Estimates for ideal, clean interfaces

Pd(110)/HfMo2(110)
functional: ML-predicted r2SCAN+rVV10
W_sep: 5.57 J/m2

IrSi(011)/LaSe(100)
functional: ML-predicted r2SCAN+rVV10
W_sep: 2.05 J/m2